OK so monoclinic ZnAu$_2$(MoO$_4$)$_4$ (C2/m, #12) has an ML-estimated band gap of 2.7 electronvolts.